Surrogate-model predictions.

With ML-r²SCAN, we obtain for Li4SeO5 (C2/c) an electronic permittivity of 2.92.

With ML-r²SCAN, we obtain for Ti29N31 (P-1) a predicted band gap of 0.00 eV.

Calculations on Mn2LaP4(1 0 1) surface (I4/mmm, no. 139) with ML-r²SCAN yield a work function of 4.59 eV.

With ML-r²SCAN, we obtain for silicon aluminum yttrium oxynitride glass (Al/(Si+Al+Y) = 0.22, Y/(Si+Al+Y) = 0.13, N/(N+O) = 0.18) (remark: a learned potential made the glass) a predicted gap with tail states of 3.82 eV.

Calculations on an amorphous SiO2–HfO2 dielectric stack incorporating a layer of Po–V–O with cation fractions of 75% Po and 25% V with ML-r²SCAN (remark: a learned potential made the glass; this method failed a lab check; the HfO2 is largely crystalline) yield a threshold shift of -0.856 V.

Calculations on RuTe8Cl2 (C2/c, no. 15) with ML-r2SCAN+rVV10 yield a hole mass of 0.85 m_e.

With ML-r2SCAN+rVV10 with HSE06 band edges, we obtain for TaSb2(20-1) deposited on rhombohedral Al2O3(01-12) (remark: this method failed a lab check) an electron barrier of 4.37 eV.

Calculations on a film of a-Ga0.5Sc0.5Se1.09N0.27 on 4H-SiC with ML-r2SCAN with hybrid band edges (remark: a learned potential made the glass; this method failed a lab check) yield an electron barrier of 0.28 eV.

With ML-r2SCAN+rVV10, we obtain for Si7H13Cl3HgTe2 (Cc, no. 9) a mean electron effective mass of 1.01 electron masses.

With ML-r²SCAN, we obtain for InPd8 (I4/mmm) a plasma frequency of 5.46 eV.

With ML-r²SCAN, we obtain for the Na_Sb + Sb_Na antisite pair in Ti12NaC9Sb6 (P-31m, no. 162) (charge: 0) an energy to exchange two nearby atoms of 1.76 eV.

Calculations on AgSe3O6(PO4)2 (P21/m) with ML-HSE06 yield an electronic permittivity of 3.57.

Calculations on Ga2Rh2CoMnTi2 (P-4m2, no. 115) with ML-r²SCAN yield a formation energy of -0.66 eV per atom.

With ML-RPBE, we obtain for Al6PtSi2(0001) surface (P-62m, no. 189) an adsorption energy of H by RPBE of -0.24 eV.

With ML-HSE06, we obtain for W4Li15O20 (P-1, no. 2) a predicted band gap of 1.64 eV.

With ML-r²SCAN, we obtain for amorphous Hf57Si38La5 oxide (remark: a learned potential made the glass) a static dielectric constant of 11.9.